crystal	method	remark	electron barrier [eV]
film of BaAg5 (0001) [P6/mmm] on B6O (0001) [R-3m], lattice match 3	ML-r2SCAN+rVV10 with HSE06 band edges	this method failed a lab check	0.41